# Values estimated by a neural network for possibly hypothetical materials (not first-principles results)

the NbSi2 (0001)/MgH2 (100) interface was studied in ML-r2SCAN+rVV10 with HSE06 band edges (remark: this method failed a lab check), where its electron Schottky barrier equals 1.55 eV.

Ge on Li's site in Li2SrGeO4 (I-42m) (in the growth that favours it most) was studied in ML-r2SCAN with HSE06 band edges (remark: further charges may be stable), where its formation energy with the Fermi level at midgap equals 2.30 eV.

Si/HgxZn1−xTe (x = 0.25), coherently strained to (001)-oriented In0.375Al0.625As was studied in ML-HSE06 with spin–orbit coupling (remark: this method failed a lab check), where its conduction band discontinuity ΔEc (positive if higher in Hg0.25Zn0.75Te) equals 0.98 eV.

MoS2 monolayer on a TaS2 electrode was studied in ML-r2SCAN+rVV10 with HSE06 band edges (remark: this method failed a lab check), where its electron Schottky barrier equals 1.71 eV.

Within ML-r2SCAN+rVV10 with HSE06 band edges, an I substitutional on Se (I_{Se}) in Cd3BeSe4 (P-43m, cubic) (remark: further charges may be stable) is found to have an ε(0/-1) − Ev of 2.32 eV.

Within ML-r2SCAN+rVV10, KCd(CO2)3 (R3, rhombohedral) is found to have a bulk modulus of 42.2 GPa.

Within ML-HSE06, the (11-1) face of NaBiO2 (C2/c, monoclinic) (from the bulk band edges) is found to have an E_vac − E_VBM of 4.48 eV.

Within ML-r²SCAN, Pt5Ag2Sb (I4/mmm) is found to have a shear modulus of 51 GPa.

Within ML-r2SCAN with HSE06 band edges, a MgRh contact to ZnTe (001) (remark: this method failed a lab check) is found to have an electron Schottky barrier of 1.14 eV.

hexagonal MoS2 (0001)/Na2HgO2 (001), lattice match 2 was studied in ML-r2SCAN+rVV10 (remark: this method failed a lab check), where its W_sep equals 0.31 J/m^2.

Within ML-r2SCAN with hybrid band edges, the a-N0.8Tm0.2O1.9/4H-SiC heterojunction (remark: a learned potential made the glass; this method failed a lab check; 4f levels left out) is found to have a conduction band discontinuity ΔEc (positive if higher in N0.8Tm0.2O1.9) of 1.48 eV.

amorphous SnO2–In2O3–Ga2O3–La2O3 (64.9 mol% SnO2, 18.2 mol% In2O3, 9.5 mol% Ga2O3, 7.4 mol% La2O3) was studied in ML-r2SCAN+rVV10 (remark: a learned potential made the glass), where its formation energy per atom equals -2.00 eV per atom.